{"compound": "interface of Sr₀.₅Pb₀.₅TiO₃ with strontium stannate, pseudomorphic on LSAT(001)", "method": "an ML model of a dielectric-dependent hybrid + SOC", "remark": "this method failed a lab check", "barrier height for holes going from Sr₀.₅Pb₀.₅TiO₃ to SrSnO₃ [eV]": 1.98}
{"compound": "Hf2Ni2InSb", "space_group": "I-42d", "method": "ML-r2SCANh", "optical dielectric constant": 18.2}